Rough figures, taken from calculations and perturbed at random.

With the approximate HSE06 functional, the partition energy (inside Al0.5Ga0.5As less inside GaAs) for Ge substituting for Al or Ga at the Al₀.₅Ga₀.₅As/GaAs(001) interface (1.56×10¹⁴ per cm²) works out to 0.0 eV.
The approximate HSE06 functional places the binding energy (positive if they attract) (Fermi level at mid-gap) for a S–As defect pair (S_As–As_Ga) in GaAs (gallium(III) arsenide) at about 1.29 eV.
Entry for Be substituting for Ge at the interface between GaAs and the Ge(001) substrate (1.55×10¹⁴ per cm²): approximate r²SCAN energy relative to the main interface site (in place of Ge, in the third atomic layer of Ge) = about 0.68 eV.
This section concerns interstitial Li at the Ge/Si(110) interface (0.8×10¹⁴ per cm²), whose segregation energy (from the interior of Ge) in approximate r²SCAN is 0.0 eV.
